# A fitted model's guesses for possibly hypothetical materials (not first-principles results)

Within ML-r2SCAN+rVV10 with HSE06 band edges, P42/mnm ZnF2(100) on R-3m KLaO2(10-14) is found to have a VBO (ZnF2 − KLaO2) of -3.49 eV.
BL YTe3 was studied in ML-r2SCAN+rVV10 (remark: this method failed a lab check), where its work of separation equals 0.380 J m-2.
Within ML-r2SCAN+rVV10 with HSE06 band edges, the V(100)–monolayer WSe2 interface (remark: this method failed a lab check) is found to have a Schottky barrier Φn of 0.74 eV.
Within ML-r2SCAN+rVV10 with HSE06 band edges, Pd(001)/Sn-ended SrSnO3(010) is found to have a Schottky barrier Φn of 1.50 eV.
AlAs8Ga7 [F-43m] was studied in ML-r²SCAN, where its static dielectric constant equals 13.1.
amorphous Si98Mg2 oxide was studied in ML-HSE (remark: a learned potential made the glass), where its predicted bandgap with tail states equals 6.23 eV.
the interface of LaGaO3 with BaZr0.5Ti0.5O3 (substrate: AgNbO3(001)) was studied in an ML model of a dielectric-dependent hybrid with spin–orbit coupling (remark: this method failed a lab check), where its VBO (LaGaO3 − BaZr0.5Ti0.5O3) equals 0.04 eV.
Within ML-r²SCAN, Hg solute in Al at 450 K is found to have a GB segregation free energy of -0.45 eV.
Within ML-r2SCAN+rVV10, bilayer BiPO3 (remark: this method failed a lab check) is found to have a work of separation of 0.353 J m-2.
Within ML-HSE06 with spin–orbit coupling, the interface of In0.75Ga0.25As0.5625P0.4375 with In0.4375Al0.5Ga0.0625As0.6875P0.3125 (substrate: InP(001)) (remark: this method failed a lab check) is found to have a CBO (In0.4375Al0.5Ga0.0625As0.6875P0.3125 − In0.75Ga0.25As0.5625P0.4375) of 0.56 eV.
ZrTaPd16 [I4/mmm] was studied in ML-r2SCAN, from the Fermi surface, where its ⟨ħω_p⟩ equals 3.92 eV.
Within ML-r2SCAN with HSE06 band edges, Zr3In on CdS(000-1) (remark: this method failed a lab check) is found to have a Schottky barrier Φn of 0.20 eV.
Within ML-r²SCAN, the α-FeSi2/InAs(100) interface is found to have an energy per unit interface area of 1.81 J m-2.
amorphous Hf69La20Si9Ba2 oxynitride with 14% N was studied in ML-r2SCAN+rVV10 (remark: a learned potential made the glass), where its Young's modulus equals 121 GPa.
Al24B7CoN32 [P1] was studied in ML-r²SCAN, where its B0 equals 219 GPa.
Within ML-r²SCAN, Ge5Ti6Zn [P-4m2] is found to have a Drude plasma frequency of 2.93 eV.
BaBi2F8 [C2/m] was studied in ML-r²SCAN, where its static dielectric constant equals 28.4.
HfS2(0001) [P-3m1] on top of ZrO2(101) [P4_2/nmc] was studied in ML-r2SCAN+rVV10 with HSE06 band edges, where its VBO (HfS2 − ZrO2) equals 0.94 eV.
Within ML-r2SCAN+U, a (010) slab of NiO6RuTa [Cmmm] is found to have an IP of 6.76 eV.
Within ML-r²SCAN, amorphous Al47As29Sc24 oxide (remark: a learned potential made the glass) is found to have a predicted bandgap with tail states of 3.83 eV.
Pt2Te3 on ZnO(0001) was studied in ML-r2SCAN with HSE06 band edges (remark: this method failed a lab check), where its Schottky barrier Φn equals -0.53 eV.
A nitrogen atom occupying a sulfur lattice site (N_S) in Na3AsS4 (sodium tetrathioarsenate) [Pmn2_1] was studied in ML-r2SCAN with HSE06 band edges (remark: further charges may be stable), where its transition level ε(−1/0) measured from the VBM equals 1.62 eV.
Within ML-r²SCAN, a (0001) slab of As2LaPd2Zn [P-3m1] is found to have a work function of 4.59 eV.
Within ML-r2SCAN+rVV10, Co(0001)/layered boron nitride-structured BN(0001) (remark: this method failed a lab check) is found to have a work of separation of 0.46 J m-2.